| crystal | space group | case | theory | remark | result |
|---|---|---|---|---|---|
| Ca4Ni2RuC5 | No. 12 | (111) facet | ML-r2SCAN meta-GGA | - | workfunction 2.8 eV |
| Ta-terminated ε-Fe2N-structured Ta2N(0001)/Ru(0001) interface | - | - | ML-r2SCAN+rVV10 | this method failed a lab check | work of separation W_sep 6.3 J/m2 |
| Ba2Si(BF4)2F6 | No. 146 | (21-31) facet | ML-r2SCAN+rVV10 | - | ionization energy 9.4 eV |
| cubic perovskite-structured KTaO3(110)/Re(0001) interface | - | - | ML-r2SCAN+rVV10 with HSE06 band edges | - | n-type SBH -0.2 eV |
| In0.8125Ga0.1875As0.6875P0.3125/Al0.5625Ga0.4375As0.4375Sb0.5625 on InP(001) | - | - | ML-HSE06+SOC | this method failed a lab check | valence-band offset (In0.8125Ga0.1875As0.6875P0.3125 minus Al0.5625Ga0.4375As0.4375Sb0.5625) -0.3 eV |
| La5Al6H6Pd5 | No. 166 | - | ML-r2SCAN meta-GGA | - | bulk modulus B0 86 GPa |
| junction between BaZrO3 and Sr0.5Pb0.5Zr0.25Hf0.75O3, strained to SrTiO3 (001) | - | - | an ML model of a dielectric-dependent hybrid+SOC | this method failed a lab check | valence-band offset (BaZrO3 minus Sr0.5Pb0.5Zr0.25Hf0.75O3) -1.2 eV |
| Ac4FeAl3O12 | Im-3m | at 300 K | ML-r2SCAN+U | - | monoisotopic lattice thermal conductivity 7 W m-1 K-1 |
| tetragonal BiOCl(001) on PbFCl-type BaHBr(001) | - | - | ML-r2SCAN+rVV10 | this method failed a lab check | work of separation W_sep 0.3 J/m2 |
| PtGe/GaAs(110) | - | - | ML-r2SCAN meta-GGA | - | interface energy 0.8 J/m2 |
| crystalline Nb3VC4 gate electrode on a-Al2O3, interfacial oxygen 7 nm⁻² | - | - | ML-r2SCAN meta-GGA | a learned potential made the glass; this method failed a lab check | effective gate work function φm,eff 4.7 eV |
| AgBiMo4O14 | I4 | - | ML-HSE06 hybrid DFT | - | optical dielectric constant 4.0 |
| LaGe on InGaP2(110) | - | - | ML-r2SCAN meta-GGA | - | interface energy -0.5 J/m2 |
| CsKGeS2 | C2/m | - | ML-HSE06 hybrid DFT | - | predicted Eg 2.5 eV |
| MnPdZn2 | Fm-3m | - | ML-r2SCAN meta-GGA | - | free-carrier plasma frequency 6.9 eV |
| Ni host with P solute at T = 750 K | - | - | ML-r2SCAN meta-GGA | - | free energy of grain boundary segregation -1.0 eV |
| h-YInO3(11-20) on cubic Ba2MgWO6(110), lattice match 2 | - | - | ML-r2SCAN+rVV10 | this method failed a lab check | work of separation W_sep 1.2 J/m2 |
| As3SeS3NCl4 | No. 2 | - | ML-HSE06 hybrid DFT | - | predicted Eg 2.4 eV |
| ZnGaGeN3 | P21 | - | ML-r2SCAN meta-GGA | - | CBM effective mass 0.20 mₑ |
| Hf6Ti2Al5P5 | No. 12 | - | ML-r2SCAN meta-GGA | - | E_f -0.9 eV atom⁻¹ |
| Na2ZnGeS4 | No. 82 | Zn_Na, at the allowed chemical potentials that minimize its formation energy | ML-r2SCAN with HSE06 band edges | further charges may be stable | defect formation energy E^f for a mid-gap Fermi level 0.9 eV |
| Mo-terminated tungsten carbide-structured MoC(0001)/W(110) interface | - | - | ML-r2SCAN+rVV10 | this method failed a lab check | work of separation W_sep 5.8 J/m2 |
| Li3U2ThS6 | No. 12 | - | ML-r2SCAN meta-GGA | - | predicted Eg 0.0 eV |
| Mo2S3 on ZnS(001) | - | - | ML-r2SCAN meta-GGA | - | interface energy 0.9 J/m2 |